Surrogate-model predictions

{"formula": "LaScO3(001) [Pnma] with a PtSb(10-10) [P6_3/mmc] overlayer", "xc": "ML-predicted r²SCAN+rVV10", "remark": "this method failed a lab check: work of separation", "W_sep [J m-2]": 0.78}
{"formula": "CoGe(100) [C2/m] with a Ta2B(101) [I4/mcm] overlayer", "xc": "ML-predicted r²SCAN+rVV10", "W_sep [J m-2]": 4.36}
{"formula": "P-1 Mg2V2O7(001) on C2/c PrNbO4(22-1)", "xc": "ML-predicted r²SCAN+rVV10", "W_sep [J m-2]": 1.4}
{"formula": "CuPN2(101) [I-42d] with a Zn(0001) [P6_3/mmc] overlayer", "xc": "ML-predicted r²SCAN+rVV10", "remark": "this method failed a lab check: work of separation", "W_sep [J m-2]": 2}
{"formula": "ScN(100) [Fm-3m] with a BiVO4(010) [C2/c] overlayer", "xc": "ML-predicted r²SCAN+rVV10", "W_sep [J m-2]": 1.08}
{"formula": "Pm-3m NdCd(100) on P4/nmm SrHCl(001)", "xc": "ML-predicted r²SCAN+rVV10", "remark": "this method failed a lab check: work of separation", "W_sep [J m-2]": 0.44}
{"formula": "P6/mmm NbAu2(10-11) on P4/nmm PbBrF(001)", "xc": "ML-predicted r²SCAN+rVV10", "remark": "this method failed a lab check: work of separation", "W_sep [J m-2]": 0.7}
{"formula": "Pt(001) on LaPO4(010) (monazite structure)", "xc": "ML-predicted r²SCAN+rVV10", "remark": "this method failed a lab check: a work of adhesion's change between two substrates", "W_sep [J m-2]": 0.76}
{"formula": "P-3m1 SnS2(0001) on P-3m1 La2O2S(0001)", "xc": "ML-predicted r²SCAN+rVV10", "W_sep [J m-2]": 0.35}
{"formula": "Sr2TiO4(001) [I4/mmm] with a KMgF3(100) [Pm-3m] overlayer", "xc": "ML-predicted r²SCAN+rVV10", "W_sep [J m-2]": 1.94}
{"formula": "ScPdSb(100) [F-43m] with a Ti2AlN(0001) [P6_3/mmc] overlayer", "xc": "ML-predicted r²SCAN+rVV10", "remark": "this method failed a lab check: work of separation", "W_sep [J m-2]": 2.84}
{"formula": "GaAs(110) [F-43m] with a BaCu2O2(100) [I4_1/amd] overlayer", "xc": "ML-predicted r²SCAN+rVV10", "W_sep [J m-2]": 0.73}
{"formula": "BeAl2O4(100) [Pnma] with an AgScO2(0001) [R-3m] overlayer", "xc": "ML-predicted r²SCAN+rVV10", "W_sep [J m-2]": 1.88}
{"formula": "VH2(110) [Fm-3m] with a Hf(0001) [P6_3/mmc] overlayer", "xc": "ML-predicted r²SCAN+rVV10", "W_sep [J m-2]": 3.5}
{"formula": "Pm-3n Mo3Ge(100) on Pm-3m TaIr3(100)", "xc": "ML-predicted r²SCAN+rVV10", "W_sep [J m-2]": 4.77}
{"formula": "P3121 GaPO4(10-12) on F-43m BAs(110)", "xc": "ML-predicted r²SCAN+rVV10", "W_sep [J m-2]": 1.44}